monoclinic GeO₈Ru₃ [Cm]; ML-r²SCAN+U; C33 367 GPa
monoclinic AsF₄KO [P2₁/c]; ML-r2SCAN meta-GGA; C33 45 GPa